Properties predicted by machine learning for real and hypothetical materials.

ML-PBE0 run on GdScSe3 (space group Ibca) finished: static dielectric constant = 18
ML-r²SCAN run on Ga2PtSm (105) surface (space group Immm) finished: surface energy = 1.3 J/m²
ML-r²SCAN run on CrMg11O16Sr4 (112) surface (space group I4/mmm) finished: ionization potential = 2.4 eV
ML-DD-RSH-CAM run on SrIn2Se4 (space group P21/c), Se on In's site (remark: further charges may be stable) finished: transition level above valence band (0/-1) = 1.2 eV
ML-r2SCAN+rVV10 run on CuMgSn (10-11) surface (space group P-6m2) finished: work function = 4.0 eV
an ML model of a dielectric-dependent hybrid with spin–orbit coupling run on β-Al0.75In0.5Ga0.75O3–β-Al1.5In0.25Ga0.25O3 heterointerface on a (001) β-Ga2O3 substrate (remark: this method failed a lab check) finished: electron barrier from the first layer into the second = 0.8 eV
ML-r2SCAN+rVV10 run on Ag2LiNaS2 (space group Ibam) finished: hole mass = 0.8 m_e
ML-HSE run on F4GeOSSn (space group Cm) finished: estimated band gap = 3.6 eV